Output of a DFT surrogate for real and hypothetical materials (not first-principles results)

Calculations on Sn4Ca9Br25Cl (R32, no. 155) with ML-r²SCAN+rVV10 yield a hole effective mass mh* of 3.04 m0.